Within ML-r²SCAN with HSE06 band edges, Sc5Si3 on InAs(110) (remark: this method failed a lab check) is found to have an n-type Schottky barrier height of -0.52 eV.
Pd2Ge on InGaAs2(110) was studied in ML-r²SCAN with HSE06 band edges (remark: this method failed a lab check), where its n-type Schottky barrier height equals -0.01 eV.
Within ML-r²SCAN with HSE06 band edges, 4H-SiC(000-1) with a BeAu overlayer (remark: this method failed a lab check) is found to have an n-type Schottky barrier height of 1.91 eV.
diamond(001) with a C49-TiSi2 overlayer was studied in ML-r²SCAN with HSE06 band edges (remark: this method failed a lab check), where its n-type Schottky barrier height equals 3.77 eV.